Machine-learning estimates, not calculations

With ML-predicted r2SCAN+rVV10, we obtain for FeSn (20-21) on a ScRh3 (110) substrate a work of separation of 3.2 J m-2. With ML-predicted r2SCAN+rVV10, we obtain for Ni3Si (111) on a NbGe2 (0001) substrate a work of separation of 4.25 J m-2. Calculations on NiB (110) on a Nb2C (100) substrate with ML-predicted r2SCAN+rVV10 yield a work of separation of 4.45 J m-2. With ML-predicted r2SCAN+rVV10, we obtain for I4/mmm Na2HgO2(001) on I4/mmm Sr2ZnN2(001) a work of separation of 0.63 J m-2. Calculations on the Ir (001)/GeO2 (101) (rutile structure) interface with ML-predicted r2SCAN+rVV10 (remark: this method failed a lab check: a work of adhesion's change between two substrates) yield a work of separation of 2.07 J m-2. Calculations on Fm-3m ZrC(100) on I4/mmm NbGa3(112) with ML-predicted r2SCAN+rVV10 yield a work of separation of 2.1 J m-2. Calculations on the Co (0001)/Ga2O3 (11−20) (corundum structure) interface with ML-predicted r2SCAN+rVV10 (remark: this method failed a lab check: a work of adhesion's change between two substrates) yield a work of separation of 1.63 J m-2. With ML-predicted r2SCAN+rVV10, we obtain for Zr5Al3C (10-10) on a Ti3AlC (110) substrate a work of separation of 3.53 J m-2. Calculations on BaSnO3 (110) on a Lu2Ti2O7 (110) substrate with ML-predicted r2SCAN+rVV10 yield a work of separation of 1.53 J m-2. With ML-predicted r2SCAN+rVV10, we obtain for NiAl (110) on a Sr2In2O5 (100) substrate (remark: this method failed a lab check: work of separation) a work of separation of 2.42 J m-2. With ML-predicted r2SCAN+rVV10, we obtain for ScB2 (11-20) on a FeAl6 (001) substrate a work of separation of 2.82 J m-2. Calculations on P21/m Ta2Se3(10-1) on F-43m GaSb(110) with ML-predicted r2SCAN+rVV10 (remark: this method failed a lab check: work of separation) yield a work of separation of 0.27 J m-2. Calculations on P6/mmm NbAu2(10-11) on I4/mmm Pt2Si(112) with ML-predicted r2SCAN+rVV10 yield a work of separation of 3.13 J m-2. With ML-predicted r2SCAN+rVV10, we obtain for P42/nmc ZrO2(100) on Fm-3m SrO(100) a work of separation of 1.82 J m-2. Calculations on RbSmSe2 (0001) on a FeGa3 (111) substrate with ML-predicted r2SCAN+rVV10 yield a work of separation of 0.46 J m-2. Calculations on Pnma SnS(100) on P-3m1 Nd2O2Se(0001) with ML-predicted r2SCAN+rVV10 yield a work of separation of 0.51 J m-2. Calculations on Zr5Te4 (110) on a HgCdO2 (11-1) substrate with ML-predicted r2SCAN+rVV10 (remark: this method failed a lab check: work of separation) yield a work of separation of 1.75 J m-2. With ML-predicted r2SCAN+rVV10, we obtain for Pm-3m TmTl(111) on P6322 BaAl2O4(0001) (remark: this method failed a lab check: work of separation) a work of separation of 2.57 J m-2. Calculations on AuSn (10-11) on a TaSe3 (10-1) substrate with ML-predicted r2SCAN+rVV10 yield a work of separation of 0.51 J m-2. With ML-predicted r2SCAN+rVV10, we obtain for CaNb2O6 (010) on a t-HfO2 (100) substrate a work of separation of 1.91 J m-2. Calculations on YCo5 (10-10) on a TiN (100) substrate with ML-predicted r2SCAN+rVV10 yield a work of separation of 2.8 J m-2. Calculations on NaYS2 (10-14) on a Ba2MgWO6 (110) substrate with ML-predicted r2SCAN+rVV10 yield a work of separation of 0.96 J m-2. With ML-predicted r2SCAN+rVV10, we obtain for ZnO (0001)A on an AlInN2 (010) [wurtzite (10-10)] substrate a work of separation of 2.48 J m-2. With ML-predicted r2SCAN+rVV10, we obtain for Cr5B3 (001) on a KLaO2 (10-14) substrate (remark: this method failed a lab check: work of separation) a work of separation of 1.33 J m-2.